Estimates, from a fitted model

# ML-estimated bulk modulus [GPa]; ML-estimated formation enthalpy [eV per atom]
NaH$_{2}$: 17 -0.20
Cr2GeO4 (Fddd): 130 -2.0
SnPS: 36 -0.35
Mo$_{0.7}$Ta$_{0.3}$: 250 -0.13